Surrogate-model predictions

| Crystal | Symmetry | Case | Functional | Remark | Result |
|---|---|---|---|---|---|
| 4H-SiC | - | Hᵢ-In_Si | ML-predicted hybrid DFT (HSE06) | - | association energy (p-type limit, EF = Ev, energy released on pairing) 0.83 eV |
| tetragonal GeO₂ | - | Ga_Ge-B_Ge | ML-predicted hybrid DFT (HSE06) | - | association energy (n-type limit, EF = Ec, energy released on pairing) -0.27 eV |
| molybdenite (MoS₂) | No. 194 | Si_S-F_S | ML-hybrid DFT (HSE06) | - | association energy ((F_S–Si_S) (q = -1) from F_S (q = 0) + Si_S (q = -1), energy released on pairing) 0.69 eV |
| alpha-quartz SiO₂ | No. 154 | Se_O-C_Si | surrogate hybrid DFT (HSE06) | - | association energy (neutral pair from neutral constituents, energy released on pairing) 1.14 eV |
| monoclinic ZrO₂ | No. 14 | Mn_Zr-Hf_Zr | ML-hybrid DFT (HSE06) | shallow levels aren't counted | E(0/-1) - E_VBM 1.97 eV |
| AlN | - | Nᵢ-Mg_Al | ML-hybrid DFT (HSE06) | - | association energy (neutral pair from neutral constituents, energy released on pairing) 2.57 eV |
| HfO2 | Pca21 | As on Hf's site next to W on Hf's site | ML-estimated hybrid DFT (HSE06) | shallow levels aren't counted | E(+2/+1) - E_VBM 3.2 eV |
| 2H-WSe₂ | No. 194 | Mo_W-C_Se | ML-hybrid DFT (HSE06) | shallow levels aren't counted | E(-1/-2) - E_VBM 1.33 eV |
| InGaZnO4 | P2/m | K on Ga's site next to Mg on In's site, an ordered alloy | surrogate hybrid DFT (HSE06) | - | association energy ((K_Ga–Mg_In) (q = -2) from K_Ga (q = -1) + Mg_In (q = -1), energy released on pairing) 0.08 eV |
| monoclinic Ga₂O₃ | - | Fe_Ga-Fe_Ga | ML-hybrid DFT (HSE06) | shallow levels aren't counted | E(0/-1) - E_VBM 3.83 eV |
| h-BN | No. 194 | N_B-Ag_B | estimated hybrid DFT (HSE06) | - | association energy (p-type limit, EF = Ev, energy released on pairing) 1.24 eV |
| bixbyite In₂O₃ | No. 206 | Cᵢ-Te_O | ML-estimated hybrid DFT (HSE06) | - | association energy ((Te_O–Cᵢ) (q = +8) from Te_O (q = +4) + Cᵢ (q = +4), energy released on pairing) -3.33 eV |
| GaN | - | Sc_Ga-Cl_N | ML-estimated hybrid DFT (HSE06) | - | association energy ((Cl_N–Sc_Ga) (q = +2) from Cl_N (q = +2) + Sc_Ga (q = 0), energy released on pairing) 0.18 eV |
| Ge | - | diffusion of the Ru_Ge-V_Ge complex, neutral | ML-estimated hybrid DFT (HSE06) | - | migration barrier 1.51 eV |
| Si | - | Crᵢ-Clᵢ | estimated hybrid DFT (HSE06) | shallow levels aren't counted | E(+2/+1) - E_VBM 0.28 eV |
| alpha-Al₂O₃ | - | Zn_Al-Se_O | surrogate hybrid DFT (HSE06) | - | association energy ((Se_O–Zn_Al) (q = -1) from Se_O (q = 0) + Zn_Al (q = -1), energy released on pairing) 0.3 eV |